Within ML-r2SCAN+rVV10, Li₃Y (Pmm2, orthorhombic) is found to have a root-mean-square Fermi velocity of 3.5 ×10⁵ m/s.

Within ML-DFT-r2SCAN, Bi₂Ti₃Zr₂ (C2/m, monoclinic) is found to have a root-mean-square Fermi velocity of 1.8 ×10⁵ m/s.

GaIrTi₂ (P4/mmm, tetragonal) was studied in ML-DFT-r2SCAN, where its root-mean-square Fermi velocity equals 3.6 ×10⁵ m/s.

PdAl₃Si₄ (P1, triclinic) was studied in ML-r2SCAN+rVV10, where its root-mean-square Fermi velocity equals 6.5 ×10⁵ m/s.

Sc3AlZnIn3Cu16 (P3m1) was studied in ML-DFT-r2SCAN, where its root-mean-square Fermi velocity equals 4.3 ×10⁵ m/s.

Al₆Si₁₀Ni₁₂Pt₃ (I4̄2m, tetragonal) was studied in ML-DFT-r2SCAN, where its root-mean-square Fermi velocity equals 4.6 ×10⁵ m/s.

Within ML-r2SCAN+rVV10, La6Rh2SeS3 (C2/m) is found to have a root-mean-square Fermi velocity of 3.0 ×10⁵ m/s.

Zn₃Mn₂Si₂ (Pmm2, orthorhombic) was studied in ML-DFT-r2SCAN, where its root-mean-square Fermi velocity equals 4.0 ×10⁵ m/s.

Within ML-DFT-r2SCAN, Sr6Tl3In8Pd7 (C2) is found to have a root-mean-square Fermi velocity of 4.6 ×10⁵ m/s.

Cr₄Sc₂La₄Si₁₅C₈ (R3m, rhombohedral) was studied in ML-DFT-r2SCAN, where its root-mean-square Fermi velocity equals 2.3 ×10⁵ m/s.

Within ML-DFT-r2SCAN, Cu7Se4 (C2/m) is found to have a root-mean-square Fermi velocity of 2.9 ×10⁵ m/s.

Within ML-DFT-r2SCAN, BeNi₂La₂ (Immm, orthorhombic) is found to have a root-mean-square Fermi velocity of 3.7 ×10⁵ m/s.

Zn₁₂Ag₅La₂ (R3̄m, rhombohedral) was studied in ML-DFT-r2SCAN, where its root-mean-square Fermi velocity equals 5.3 ×10⁵ m/s.

Within ML-DFT-r2SCAN, Mn₅As₃P₃Pt₅ (Cmce, orthorhombic) is found to have a root-mean-square Fermi velocity of 3.7 ×10⁵ m/s.

Within ML-DFT-r2SCAN, SnCdNaSe₄ (I4mm, tetragonal) is found to have a root-mean-square Fermi velocity of 4.6 ×10⁵ m/s.

Within ML-DFT-r2SCAN, AgCu₄Dy (F4̄3m, cubic) is found to have a root-mean-square Fermi velocity of 3.7 ×10⁵ m/s.

PtIr4Re2Ga (P4/mmm) was studied in ML-DFT-r2SCAN, where its root-mean-square Fermi velocity equals 4.6 ×10⁵ m/s.

Within ML-r2SCAN+rVV10, Bi₁₄Ca₈Sb₉ (P4/mmm, tetragonal) is found to have a root-mean-square Fermi velocity of 8 ×10⁵ m/s.

Within ML-DFT-r2SCAN, Sr₄LaFe₄Ge₃Ru₄O₂₄ (R32, rhombohedral) is found to have a root-mean-square Fermi velocity of 0.9 ×10⁵ m/s.

Hg₂ZrEuGe₄ (I4mm, tetragonal) was studied in ML-DFT-r2SCAN, where its root-mean-square Fermi velocity equals 4.8 ×10⁵ m/s.

Within ML-DFT-r2SCAN, GaPd₄Ba₂Sb₃ (P4̄m2, tetragonal) is found to have a root-mean-square Fermi velocity of 5.2 ×10⁵ m/s.

Ir₂TiCa₂ (C2/c, monoclinic) was studied in ML-DFT-r2SCAN, where its root-mean-square Fermi velocity equals 3.3 ×10⁵ m/s.

Within ML-DFT-r2SCAN, YTiGa4Al (Imm2) is found to have a root-mean-square Fermi velocity of 4.9 ×10⁵ m/s.

Within ML-DFT-r2SCAN, Zn₄Be₄Rb₃Se₆ (C2/m, monoclinic) is found to have a root-mean-square Fermi velocity of 5.1 ×10⁵ m/s.